a film of W on CdSe(000-1) was studied in ML-r²SCAN, where its interfacial energy γ equals 1.7 J/m².
VSi2 on GaSb(001) was studied in ML-r²SCAN, where its interfacial energy γ equals 1.7 J/m².
Within ML-r²SCAN, a film of RhIn on AlGaSb2(110) is found to have an interfacial energy γ of 0.3 J/m².
a film of NbB2 on Ga2AsSb(001) was studied in ML-r²SCAN, where its interfacial energy γ equals 1.4 J/m².
Within ML-r²SCAN, a film of BeCo on CdZnTe2(001) is found to have an interfacial energy γ of 1.2 J/m².
a film of Be on CdSe(10-10) was studied in ML-r²SCAN, where its interfacial energy γ equals 1.4 J/m².
a film of CoZn13 on AlAs(110) was studied in ML-r²SCAN, where its interfacial energy γ equals 0.9 J/m².
MnSi on InGaAs2(001) was studied in ML-r²SCAN, where its interfacial energy γ equals 2.1 J/m².
a film of MoNi3 on AlGaAs2(001) was studied in ML-r²SCAN, where its interfacial energy γ equals 0.9 J/m².
TaS2 on Si(111), with segregated Zr was studied in ML-r²SCAN, where its interfacial energy γ equals 0.0 J/m².
Within ML-r²SCAN, ErSb on Si(111), with segregated Pd is found to have an interfacial energy γ of 0.3 J/m².
Within ML-r²SCAN, a film of LaRu2 on BP(001) is found to have an interfacial energy γ of -0.5 J/m².
a film of LaGe on 4H-SiC(0001) was studied in ML-r²SCAN, where its interfacial energy γ equals 1.8 J/m².
CuAl on SiGe(001) was studied in ML-r²SCAN, where its interfacial energy γ equals 1.1 J/m².
Within ML-r²SCAN, a film of Ti2N on CdSe(10-10) is found to have an interfacial energy γ of 0.4 J/m².
a film of WB2 on β-Ga2O3(-201) was studied in ML-r²SCAN, where its interfacial energy γ equals 1.0 J/m².